Rough figures, taken from calculations and perturbed at random.

For the lowest energy found at a separation of 3.23 Å relative to the nearest-neighbor pair (charge state 0) for C on N's site next to P on Si's site in Si2N2O (Cmc21), the approximate r2SCAN meta-GGA value is about 0.98 eV.
For a system consisting of F on O's site next to Zr on Hf's site in monoclinic HfO2 (P21/c), the approximate r2SCAN meta-GGA lowest energy found at a separation of 4.28 Å relative to the nearest-neighbor pair (charge state +1) is -0.02 eV.
We report the approximate r2SCAN meta-GGA lowest energy found at a separation of 4.54 Å relative to the nearest-neighbor pair (charge state 0) for the (La_Hf + Nb_Hf) complex in m-hafnium dioxide as about 0.25 eV.
Modelling the (S_O + Sn_Zn) complex in B4 zinc(II) oxide with approximate r2SCAN meta-GGA, one finds that the lowest energy found at a separation of 4.57 Å relative to the nearest-neighbor pair (charge state +2) is -0.2 eV.
Method: approximate r2SCAN meta-GGA; property: lowest energy found at a separation of 4.17 Å relative to the nearest-neighbor pair (charge state -3); structure: the (C_O + Sc_Hf) complex in HfZrO₄ (HZO) (Pc, an ordered alloy); value: -0.17 eV.
For a system consisting of the (Lu_Hf + Lu_Hf) complex in monoclinic hafnium dioxide, the approximate r2SCAN meta-GGA lowest energy found at a separation of 4.54 Å relative to the nearest-neighbor pair (charge state -2) is -0.20 eV.
